Estimates, from a fitted model

For each compound: ML-estimated volume per atom [Å³ per atom]; ML-estimated melting point [kelvin]; ML-estimated energy of formation [eV/atom]; ML-estimated modulus of rigidity [GPa]; ML-estimated Debye temperature [kelvin]
I4̄2d NaFeP₂H₂O₆ = 11.80 851 -1.9 26 424
P1̄ CS₂OF₅ = 15.35 248 -1.3 4.8 179
LiSb₁₀ = 29.2 647 -0.09 17 179
Cu₄AgP₃O₁₂ = 11.27 1153 -1.7 38 409
NdSi₂H₃O₄ = 13.17 901 -2.1 24 378
P2 ReAsOCl₁₀ = 26.7 328 -0.75 5.0 140
BGeH₉O₆Br₃ = 12.85 470 -1.2 9 250
Fm3̄m Ag₂PtI₆ = 33.1 678 -0.24 8 118